Estimated by a model fitted to DFT

zinc-blende GaAs (F-43m), Hf on Ga's site next to interstitial H; surrogate HSE06; binding energy of the complex formed via Hf_Ga(+1) + H_i(-1) → Hf_Ga–H_i(0) 0.86 eV
zinc-blende InP, O atom occupying a P site paired with a Te atom occupying a P site; ML-predicted HSE06; binding energy (positive if they attract) (between neutral defects) 0.43 eV
monoclinic HfO2, nearest-neighbor pair of interstitial oxygen and lanthanum on the hafnium site; estimated HSE06; defect-pair binding energy for La_Hf(-1) + O_i(+1) → La_Hf–O_i(0) 0.92 eV
C (Fd-3m), 1NN complex of a single C interstitial with one F atom in place of a host C atom; ML-estimated HSE06; binding energy (positive if they attract) (F_C(-1) + C_i(-1) → F_C–C_i(-2)) 5.81 eV
beta-Si3N4 (P63/m), nearest-neighbor pair of Ba replacing a Si atom and a B_Si substitution; estimated HSE06; pair binding energy at total charge -1 1.37 eV
c-BN, B vacancy neighboring vanadium at an interstitial site; surrogate HSE06; association energy (V_B[3-] + vanadiumᵢ[+] -> (V_B-vanadiumᵢ)[2-], isolated defects minus complex) 5.79 eV
hexagonal La2O3, complex of the O monovacancy and interstitial Co at nearest-neighbour separation; ML-estimated HSE06; reaction energy gain for v_O(+2) + Co_i(+2) → v_O–Co_i(+4) -0.34 eV
wurtzite AlN, single Li interstitial with the N_i defect as its nearest neighbour; surrogate HSE06; neutral complex dissociation energy 4.25 eV